These calculated values have been blurred a little, so none is exact

formula, symmetry, case, method, remark, result
GaP, F-43m, "Mn migration by the interstitial mechanism, zinc-blende, charge +2, unpaired electrons: 5", approximate r²SCAN, -, migration barrier for 3D diffusion 0.45 eV
diamond cubic elemental silicon, #227, substitutional Ag impurity, approximate HSE06, -, charge-state transition level (+/0) referenced to the VBM -0.01 eV
wurtzite GaN, P63mc, Li on Ga's site next to Li on Ga's site, approximate HSE06, -, "complex binding energy (Li(Ga)^2- + Li(Ga)^- ⇌ (Li(Ga)-Li(Ga))^3-, energy cost of separating the pair) -0.44 eV"
anatase (titanium(IV) oxide), -, Mg substitutional on Ti adjacent to a H interstitial, approximate HSE06, the host may rearrange around Mg_Ti–H_i(+2); the host may rearrange around Mg_Ti(+1), "complex binding energy (Mg(Ti)^+ + H(i)^+ ⇌ (Mg(Ti)-H(i))^2+, energy cost of separating the pair) 0.44 eV"